Crystal, Method, Remark, Static dielectric constant ε0
glassy (SnO2)0.682(Ga2O3)0.156(GeO2)0.162, ML-r2SCAN meta-GGA, a learned potential made the glass, 13.2